Estimates, from a fitted model

Does anyone have the ML-estimated Debye temperature of CaOs₄As₁₂ handy?
It's 351 K.

Does anyone have the ML-estimated Debye temperature of TbPtZn handy?
It's 257 K.

Does anyone have the ML-estimated Debye temperature of TaNi₂Sn handy?
It's 222 K.

Does anyone have the ML-estimated Debye temperature of InSi₉N₁₃ handy?
It's 723 K.